crystal  functional  remark  result
Fm-3m PtIn2(111) on R-3m RbYS2(10-14)  ML-r2SCAN+rVV10 with HSE06 band edges  this method failed a lab check  electron barrier 0.98 eV
SrAl2Se4 bilayer  ML-r2SCAN+rVV10  this method failed a lab check  work of separation 0.262 J/m²
Si0.125Ge0.875/Si0.03125Ge0.96875 on Sn(001)  ML-HSE06 + spin-orbit coupling  this method failed a lab check  electron barrier from the first layer into the second -0.01 eV
Ba (110)–YOF (0001) (rhombohedral oxyfluoride structure) interface  ML-r2SCAN+rVV10  this method failed a lab check  work of separation 0.40 J/m²